Q: What does ML-r2SCAN+rVV10 give for trigonal Ca5H2O6 [P-3m1]?
A: The hole eff. mass is 2.92 m_e.